Output of a DFT surrogate for known or invented materials (not calculations)

a-Si0.7Hf0.3O1.71N0.19 on an InP substrate was studied in ML-r²SCAN with hybrid band edges (remark: a learned potential made the glass; this method failed a lab check), where its electron tunneling barrier equals 3.73 eV. amorphous Tm0.9Be0.1O1.45 on GaN was studied in ML-r²SCAN with hybrid band edges (remark: a learned potential made the glass; this method failed a lab check; 4f levels left out), where its electron tunneling barrier equals 1.47 eV. Within ML-r²SCAN with hybrid band edges, amorphous Ga2O3 on 4H-SiC (remark: a learned potential made the glass; this method failed a lab check) is found to have an electron tunneling barrier of -1.06 eV. Within ML-r²SCAN with hybrid band edges, a-Zn0.8Sn0.2O1.2 on a GaN substrate (remark: a learned potential made the glass; this method failed a lab check) is found to have an electron tunneling barrier of -1.05 eV. a-Nb2Ti2O9 on a Ge substrate was studied in ML-r²SCAN with hybrid band edges (remark: a learned potential made the glass; this method failed a lab check), where its electron tunneling barrier equals 1.08 eV. Within ML-r²SCAN with hybrid band edges, amorphous Ge0.5Ta0.5O1.37N0.59 on InP (remark: a learned potential made the glass; this method failed a lab check) is found to have an electron tunneling barrier of 1.60 eV. a-SiO2 on an InGaAs2 substrate was studied in ML-r²SCAN with hybrid band edges, after melting in r²SCAN (remark: this method failed a lab check), where its electron tunneling barrier equals 4.61 eV. Within ML-r²SCAN with hybrid band edges, amorphous Al1O0.91N0.39 on 4H-SiC (remark: a learned potential made the glass; this method failed a lab check) is found to have an electron tunneling barrier of 0.57 eV. Within ML-r²SCAN with hybrid band edges, a-Ge0.6Zr0.4O2 on a Ge substrate (remark: a learned potential made the glass; this method failed a lab check) is found to have an electron tunneling barrier of 1.97 eV. Within ML-r²SCAN with hybrid band edges, amorphous Al0.8Pr0.2O1.5 on monolayer WSe2 (remark: a learned potential made the glass; this method failed a lab check; 4f levels left out) is found to have an electron tunneling barrier of 1.88 eV. Within ML-r²SCAN with hybrid band edges, a-Mg0.7Sc0.3O1.15 on a GaN substrate (remark: a learned potential made the glass; this method failed a lab check) is found to have an electron tunneling barrier of 1.27 eV. Within ML-r²SCAN with hybrid band edges, a-Ho2O3 on a GaN substrate (remark: a learned potential made the glass; this method failed a lab check; 4f levels left out) is found to have an electron tunneling barrier of 1.23 eV.